Approximate values: calculated results with some random noise added.

In the approximate HSE06 description of H diffusing interstitially in Ge (singly negative), the energy barrier for three-dimensional migration is about 0.9 eV.
We consider Ca migration by the vacancy mechanism in InP (F-43m, zinc-blende, on In's site, paired with a vacancy of In, charge -4) (remark: The guest and the vacancy have formal charges of one sign, so they may repel, and be kept together only by the definition), for which the approximate HSE06 energy barrier for three-dimensional migration is about 1.6 eV.
Approximate HSE06 | N on O's site next to a vacancy of O in cubic Sc2O3 (Ia-3) | binding energy of the complex for (N_{O}-V_{O})• formed from N_{O}′ + V_{O}•• (positive if bound) | 0.8 eV
We report the approximate HSE06 metastable (2+/+) thermodynamic transition level below the conduction band edge for Sn_{In}–V_{P} in InP as about 0.43 eV.
We consider a vacancy of Si next to interstitial H in zinc-blende SiGe (F-43m, an ordered alloy), for which the approximate HSE06 binding energy of the complex for EF = Ev + Eg/2 (positive if bound) is 2.19 eV.
This section concerns a film of TbTe (100) on Y₃Al₅O₁₂ (100) (remark: this method failed a lab check: a barrier's change between two metals on one substrate; 4f levels left out), whose Schottky barrier to the valence band in approximate r2SCAN+rVV10 with HSE06 band edges is 4.95 eV.
The approximate r2SCAN functional places the highest transition-state energy among solute hops for vacancy-assisted diffusion of substitutional Ge on Ga sites in GaN (doubly negative) at 3.25 eV.
Question: For WSSe on Mo0.75W0.25Te2 (remark: this method failed a lab check: barrier for holes), what is the Ev(Mo₀.₇₅W₀.₂₅Te₂) - Ev(WSSe) in approximate r2SCAN+rVV10 with HSE06 band edges? Answer: about 0.24 eV.
Approximate r2SCAN dopant energy at the interface relative to that in bulk In₀.₅Ga₀.₅As for the S-on-As substitutional defect at the interface of In₀.₅Al₀.₅As on (001)-oriented In₀.₅Ga₀.₅As (1.44×10¹⁴ cm⁻²): about 0.03 eV.
Going by approximate PBE0, the binding energy of the complex for (Ti_{Mg}-Hᵢ)••• formed from Ti_{Mg}•• + Hᵢ• (positive if bound) for Ti on Mg's site next to interstitial H in MgO (Fm-3m) should be about -1.0 eV.
